Learned estimates of DFT results for known or invented materials (not first-principles results).

Formula & Space group & Method & F$_{vib}$(200 K) [meV atom⁻¹] \\
\hline
potassium yttrium zinc selenide KYZnSe$_3$ & #63 & ML-r2SCAN+rVV10 & -5.5 \\
MoLuO$_4$Cl & #12 & ML-r²SCAN & 45.3 \\